# Values estimated by a neural network for possibly hypothetical materials (not calculations)

## Cu16Hg8Sn7VSe8S24 (space group Cm)
ML-r2SCAN+rVV10 results
incompressibility: 68 GPa

## CaIn2P2 (space group No. 13), (001) face, from the bulk band edges
ML-hybrid DFT (HSE06) results
valence band maximum below the vacuum level: 4.20 eV

## PbCdS2 (space group R-3m), interstitial Ti
ML-r2SCAN with HSE06 band edges results
remark: further charges may be stable
charge-state transition level (1+/0) referenced to the VBM: 1.19 eV

## R-3m RbNdSe2(0001) with a Fd-3m TiW(111) [bcc (111)] overlayer
ML-r2SCAN+rVV10 with HSE06 band edges results
remark: this method failed a lab check; 4f levels left out
n-type barrier height: 2.25 eV

## BeSiN2 (space group No. 33)
ML-DFT (r2SCAN) results
ε_elec from r2SCAN: 4.24

## Cs5LaBi4Se10 (space group C2/m)
ML-DFT (r2SCAN) results
ε_elec from r2SCAN: 7.29

## Na2Sn3O6Cl2 (space group No. 15)
ML-r2SCAN+U+rVV10 results
formation energy per atom: -1.87 eV atom⁻¹

## GeIr2O6 (space group Pmma)
ML-DFT (r2SCAN) results
formation energy per atom: -1.16 eV atom⁻¹

## InP1−xSbx (x = 0.5)/In0.375Al0.25Ga0.375As0.25Sb0.75 heterostructure grown on GaSb(001)
ML-HSE06 with spin–orbit coupling results
remark: this method failed a lab check
barrier height for electrons going from InP0.5Sb0.5 to In0.375Al0.25Ga0.375As0.25Sb0.75: 0.29 eV

## I4/mmm In(101)/Ima2 Ca2Ga2O5(010) stack
ML-r2SCAN+rVV10 results
remark: this method failed a lab check
work of separation W_sep: 0.87 J/m2

## MnVFe (space group No. 38), (013) face
ML-DFT (r2SCAN) results
surface energy σ: 2.39 J/m2

## La6Pd6B17 (space group No. 13)
ML-DFT (r2SCAN) results
incompressibility: 147 GPa